# Estimates from a network trained on simulations for possibly hypothetical materials

[ML-HSE06] monoclinic BaWTeO5F2 in P2_1/c, strontium-for-barium substitution (remark: further charges may be stable): transition level above valence band (+1/0) = 0.79 eV
[ML-r²SCAN+rVV10 with HSE06 band edges] hexagonal La10Si8O3(10-10)/orthorhombic ScAlN2(110) [wurtzite (10-10)] contact (remark: this method failed a lab check): electron barrier = 1.51 eV
[ML-r²SCAN+rVV10] trigonal magnesium chloride (0001)/cubic Co2MnSi(110) interface (remark: this method failed a lab check): work of separation = 0.29 J/m²
[ML-r²SCAN with HSE06's shift] amorphous Ta62Hf17La14Si7 oxide (remark: a learned potential made the glass; this method failed a lab check): estimated Tauc gap = 4.86 eV
[ML-r²SCAN+rVV10] (Te0.77Hf0.16Ti0.07)O2 glass (remark: a learned potential made the glass): Young's modulus = 54 GPa
[ML-r2SCAN] ZnNiB2O5 in Pccn, at 300 K: isotopically pure lattice thermal conductivity = 6.8 W/(m K)
[ML-r²SCAN+U] cubic NdZn3Cr4O12 in Im-3: shear modulus = 108 GPa
[ML-r2SCAN] tetragonal Ti3Fe2Zn in P4/mmm: shear modulus = 69 GPa
[ML-HSE06 + spin-orbit coupling] interface of Ga0.625Al0.375Sb with indium phosphide, coherently strained to (110)-oriented Al0.375Ga0.625Sb (remark: this method failed a lab check): hole barrier from the first layer into the second = 0.69 eV
[ML-r²SCAN+rVV10] La3Be9Ir2 in Immm: bulk modulus = 80 GPa
[ML-HSE06 + spin-orbit coupling] interface of In0.0625Ga0.9375As0.8125Sb0.1875 with Al0.625In0.375As, coherently strained to (001)-oriented InP (remark: this method failed a lab check): electron barrier from the first layer into the second = 0.48 eV
[ML-r2SCAN] non-crystalline nickel-titanium (64 at.% Ni and 36 at.% Ti) (remark: a learned potential made the glass; the modulus is about 15% above a fully relaxed glass's): Young's modulus = 122 GPa